Estimated by a model fitted to DFT

Calculations on migration of the titanium interstitial in Ge (q = 0) with ML-predicted HSE06 hybrid DFT yield a migration barrier of 1.27 eV.